Estimates for ideal, clean interfaces

Calculations on cubic LaPb3(111) covered by cubic V3Sb(111) with surrogate r²SCAN+rVV10 yield an interfacial work of separation of 2.38 J/m^2.
With surrogate r²SCAN+rVV10, we obtain for hexagonal CuS(0001) covered by α-Ta(110) an interfacial work of separation of 4.18 J/m^2.
With surrogate r²SCAN+rVV10, we obtain for CuPd(110) on La-ended La2SiO5(010) (X1 oxyorthosilicate structure) (remark: this method failed a lab check: a work of adhesion's change between two substrates) an interfacial work of separation of 1.19 J/m^2.
Calculations on scheelite-type CaZnF4(001) covered by orthorhombic Rh2O3(100) with surrogate r²SCAN+rVV10 yield an interfacial work of separation of 1.69 J/m^2.